Compound, Space group, System, Functional, Remark, Result
a-Al2Si2O7–ML MoS2 interface, -, -, ML-r2SCAN with hybrid band edges, a learned potential made the glass; this method failed a lab check, conduction band offset E_c(Al2Si2O7) − E_c(MoS2) 2.6 eV
(100)-oriented Y2ZrGeTe6 surface, No. 5, from the bulk band edges, ML-r2SCAN+rVV10, -, ionisation energy 5.1 eV
(11-26)-oriented Ho6ScRhO12 surface, No. 148, from the bulk band edges, ML-r2SCAN+rVV10, 4f levels left out, ionisation energy 4.6 eV
β-Al0.75Ga1.25O3/β-Al0.5In0.25Ga1.25O3 on β-AlGaO3(010), -, -, an ML model of a dielectric-dependent hybrid+SOC, this method failed a lab check, valence band offset E_v(β-Al0.75Ga1.25O3) − E_v(β-Al0.5In0.25Ga1.25O3) -0.1 eV
rhombohedral ZnTiO3(10-14) with a cubic Mg2Ge(111) overlayer, -, -, ML-r2SCAN+rVV10 with HSE06 band edges, -, valence band offset E_v(Mg2Ge) − E_v(ZnTiO3) 4.1 eV
CsAuSi2Br6, Pa-3, -, ML-r²SCAN, -, formation enthalpy -0.9 eV/atom
HfTa2Nb4, I4/mmm, -, ML-r²SCAN, -, estimated band gap 0.0 eV
LaH2/CdS(10-10) interface, -, -, ML-r²SCAN, -, interface energy per unit area -2.0 J/m2
SrBaBiTaO6, R3m, (0001) surface, ML-r²SCAN, -, ionisation energy 3.8 eV
Tc3Tl on amorphous HfO2, -, -, ML-r²SCAN, a learned potential made the glass, work of separation W_sep without relaxation 0.7 J/m2
YZn4Ge2, No. 36, -, ML-r²SCAN, -, formation enthalpy -0.3 eV/atom
(01-15)-oriented ordered CdTe0.25S0.75 surface, No. 160, -, ML-r²SCAN, -, ionisation energy 5.5 eV
ZrTiOs2Ir2Zn2, P-4m2, -, ML-r²SCAN, -, formation enthalpy -0.5 eV/atom
MgF2(101) (rutile type) covered by Ca(111), -, -, ML-r2SCAN+rVV10, this method failed a lab check, W_sep 0.8 J/m2
face-centered cubic Au, -, dilute Dy impurity, ML-r²SCAN, -, E_sol relative to the pure solute element -2.7 eV
Pd2Si(10−11) (Fe2P type) covered by TiAl(101), -, -, ML-r2SCAN+rVV10, this method failed a lab check, W_sep 3.2 J/m2